Estimates for ideal, clean interfaces

{"compound": "hexagonal Ta2GaC (0001) on top of thortveitite-type In2Si2O7 (110)", "method": "estimated r²SCAN+rVV10", "remark": "this method failed a lab check: work of separation", "work of separation [J/m²]": 2.87}
{"compound": "tetragonal ZrAl3 (001) on top of hexagonal Nb4AlC3 (0001)", "method": "estimated r²SCAN+rVV10", "work of separation [J/m²]": 4.4}
{"compound": "β-Ta2N (10-10) on top of hexagonal Zn (0001)", "method": "estimated r²SCAN+rVV10", "work of separation [J/m²]": 2.68}
{"compound": "tetragonal Mo2B (001) on top of cementite-type Cr3C (011)", "method": "estimated r²SCAN+rVV10", "work of separation [J/m²]": 5.52}
{"compound": "orthorhombic Y3Ge5 (011) on top of hexagonal Zr (0001)", "method": "estimated r²SCAN+rVV10", "work of separation [J/m²]": 3.06}
{"compound": "tetragonal Mn2Au (001) on top of cubic Nb3Ge (100)", "method": "estimated r²SCAN+rVV10", "work of separation [J/m²]": 3.59}
{"compound": "CeO2 (111) (fluorite structure) covered by Pb (001)", "method": "estimated r²SCAN+rVV10", "remark": "this method failed a lab check: a work of adhesion's change between two substrates", "work of separation [J/m²]": 0.68}
{"compound": "tetragonal CuAl2 (211) on top of fcc Au (110)", "method": "estimated r²SCAN+rVV10", "work of separation [J/m²]": 2.82}
{"compound": "bcc Li (110) on top of δ-Ni2Si (100)", "method": "estimated r²SCAN+rVV10", "work of separation [J/m²]": 2.31}
{"compound": "GaPO4 (01−12) (berlinite structure) covered by Be (0001)", "method": "estimated r²SCAN+rVV10", "remark": "this method failed a lab check: a work of adhesion's change between two substrates", "work of separation [J/m²]": 1.24}
{"compound": "tetragonal Sr2Nb5O9 (001) on top of monoclinic Ni5Ge3 (100)", "method": "estimated r²SCAN+rVV10", "work of separation [J/m²]": 1.71}
{"compound": "C2/m TiO(20-1) on P213 RhSi(100)", "method": "estimated r²SCAN+rVV10", "work of separation [J/m²]": 2.58}
{"compound": "fcc Th (110) on top of hexagonal ZnO (10-10)", "method": "estimated r²SCAN+rVV10", "remark": "this method failed a lab check: work of separation", "work of separation [J/m²]": 2.23}
{"compound": "P63/mmc Zr2InN(0001) on P63/mmc Tc(10-11)", "method": "estimated r²SCAN+rVV10", "work of separation [J/m²]": 4.99}
{"compound": "cubic Ca (110) on top of fcc Au (100)", "method": "estimated r²SCAN+rVV10", "work of separation [J/m²]": 2.61}
{"compound": "In2O3 (11−20) (corundum structure) covered by Ru (0001)", "method": "estimated r²SCAN+rVV10", "remark": "this method failed a lab check: a work of adhesion's change between two substrates", "work of separation [J/m²]": 2.14}
{"compound": "tetragonal W2B (001) on top of cubic MgAu (111)", "method": "estimated r²SCAN+rVV10", "work of separation [J/m²]": 3.22}
{"compound": "orthorhombic ScGe (010) on top of tetragonal FePt (101)", "method": "estimated r²SCAN+rVV10", "work of separation [J/m²]": 2.68}
{"compound": "monoclinic Ta6S (100) on top of monoclinic InTaO4 (110)", "method": "estimated r²SCAN+rVV10", "remark": "this method failed a lab check: work of separation", "work of separation [J/m²]": 2.32}
{"compound": "cubic Fe (110) on top of hexagonal Zr (10-10)", "method": "estimated r²SCAN+rVV10", "work of separation [J/m²]": 4.12}
{"compound": "Pnma IrSi(101) on P63/mmc Ru(10-11)", "method": "estimated r²SCAN+rVV10", "work of separation [J/m²]": 4.76}
{"compound": "Cmcm ZrTe5(010) on R-3m LiPb(10-11)", "method": "estimated r²SCAN+rVV10", "work of separation [J/m²]": 1.02}
{"compound": "tetragonal CuAu (101) on top of tetragonal MgAs4 (100)", "method": "estimated r²SCAN+rVV10", "remark": "this method failed a lab check: work of separation", "work of separation [J/m²]": 1.18}
{"compound": "hexagonal Y5Ge3 (10-10) on top of C15 ZrW2 (110)", "method": "estimated r²SCAN+rVV10", "work of separation [J/m²]": 3.58}